Estimates for ideal, clean interfaces

[ML-estimated r²SCAN+rVV10] Y (0001) on a TiAl-terminated Ti₃AlC (111) (antiperovskite structure) substrate (remark: this method has passed no lab check, and failed one on pairs that react): ideal work of separation = 2.8 J/m^2
[ML-estimated r²SCAN+rVV10] Pnma Nb2C(100) on R-3c Ti2O3(0001): ideal work of separation = 3.7 J/m^2
[ML-estimated r²SCAN+rVV10] film of L12 NbIr₃ (100) on hexagonal VB₂ (101̄1): ideal work of separation = 4.8 J/m^2
[ML-estimated r²SCAN+rVV10] film of antiperovskite Ti₃AlN (110) on cubic MgAl₂O₄ (100) (remark: this method failed a lab check: work of separation): ideal work of separation = 3.3 J/m^2
[ML-estimated r²SCAN+rVV10] film of hexagonal Be (0001) on cubic SiC₂N₄ (111) (remark: this method failed a lab check: work of separation): ideal work of separation = 1.2 J/m^2
[ML-estimated r²SCAN+rVV10] film of C15 MgCu₂ (111) on orthorhombic Gd₃NbO₇ (111) (remark: this method failed a lab check: work of separation): ideal work of separation = 1.9 J/m^2
[ML-estimated r²SCAN+rVV10] film of hexagonal Nb₂GaC (0001) on tetragonal ZrAl₃ (101): ideal work of separation = 3.9 J/m^2
[ML-estimated r²SCAN+rVV10] film of fluorite CaF₂ (110) on perovskite KMgH₃ (100): ideal work of separation = 0.6 J/m^2